# Learned estimates of DFT results for possibly hypothetical materials (not first-principles results)

* Ca₄Mg₁₂In₁₅Sb₂Ir₂ (#123): ML-DFT (r2SCAN) formation energy -0.36 eV per atom
* InAlTe₃ (#14): ML-r2SCAN+rVV10 formation energy -0.42 eV per atom
* Ag₂BeGeTe₄ (#82): ML-HSEsol formation energy -0.21 eV per atom
* Na₂UO₂(TlO₃) (#63): ML-hybrid DFT (HSE06) formation energy -2.19 eV per atom